Surrogate-model predictions for real and hypothetical materials:

Formula  Space group  System  Theory  Remark  Charge-state transition level (+/0) under the CBM [eV]
Y3ScO6  R-3  Si on Y's site  ML-DD-RSH-CAM  further charges may be stable  1.7
gallium(III) phosphide  F4̄3m  P_Ga  ML-HSE06 hybrid DFT  further charges may be stable  1.0
Zn2GeSnP4  I-4  S on P's site  ML-HSE06 hybrid DFT  further charges may be stable  0.3
Sn3GeSe4  Pm  F on Se's site  ML-HSE06 hybrid DFT  further charges may be stable  0.0
Hg₄BeSe₅  I4̄  Hᵢ  ML-HSE06 hybrid DFT  further charges may be stable  0.0
Fe2O3  R-3c  Hf on Fe's site  ML-r2SCAN with HSE06 band edges  further charges may be stable  0.3
tin(IV) nitride  Fd3̄m  C_N  ML-HSE06 hybrid DFT  further charges may be stable  0.8
ZnSnS₂  I4̄2d  Sn_Zn  ML-r2SCAN with HSE06 band edges  further charges may be stable  1.0
YSbSe₃  P2₁/m  Sn_Y  ML-DD-RSH-CAM  further charges may be stable  1.1
Mg₁₅NiS₁₆  Im3̄m  Sᵢ  ML-HSE06 hybrid DFT  further charges may be stable  2.5
boron  Pnnm  Be_B  ML-HSE06 hybrid DFT  further charges may be stable  1.7
ZnCd₂TeS₂  Cmc2₁  La_Zn  ML-HSE06 hybrid DFT  further charges may be stable  0.0
InGaAs₂  P4̄m2  Si_Ga  ML-HSE06 hybrid DFT  further charges may be stable  0.0
Cd₂GeSiAs₄  I4̄  N_Si  ML-HSE06 hybrid DFT  further charges may be stable  0.3
scandium aluminate  R3̄c  Zr_Sc  ML-r2SCAN with HSE06 band edges  further charges may be stable  0.9
Dy₂Lu₄O₉  Pnma  Mn_Dy  ML-HSE06 hybrid DFT  further charges may be stable; 4f levels left out  4.2